The following values are all machine-learning estimates of the named functional's results, rather than calculations or measurements. Some random noise has been added.

Checked the ML-predicted r2SCAN segregation energy (minimum dopant energy over interface sites minus its energy within the semiconductor) for Zn at a site normally held by Si sitting between the amorphous ScTaO4 film and the Si(001) surface (remark: an idealized interface; a learned potential made the glass) and got -1.3 eV.
With exchange and correlation described by ML-predicted r2SCAN, the relaxed work of separation for W(110) deposited over C impurities at 1.2e15 cm⁻² on ScB2(10-11) (aluminium diboride structure) (remark: not checked against measurements) is 3.81 J/m2.
Within ML-predicted HSE06, the defect-pair binding energy for the nearest-neighbour pair of the Pd_i defect and one S atom in place of a host O atom in rock-salt MgO (remark: all defects neutral) comes to 0.82 eV.
Turning to the Pd2Ge/Si(111) heterointerface hosting the Hf_i defect (remark: an idealized interface), the ML-predicted r2SCAN bulk-to-interface segregation energy amounts to -2.0 eV.
The value we adopt for the ML-predicted r2SCAN energy of segregation (dopant at the optimal interface site minus dopant in the semiconductor) of a substitutional Al atom located at the SiGe(001)/Tm (hcp) boundary (remark: an idealized interface) is about -0.7 eV.
In ML-predicted HSE06, the overall binding energy associated with a dopant-vacancy complex of composition P2V in Ge (Fd-3m) (remark: all defects neutral) is 2.84 eV.
Result for the 1NN complex of interstitial Zn with Fe on the Zr sublattice in ZrSiO4, ML-predicted HSE06 level, pair binding energy (neutral charge states, negative if unbound): 6.1 eV.
